La2O2Te [Cmc21] was studied in ML-HSE06, where its ε<sub>∞</sub> equals 5.76.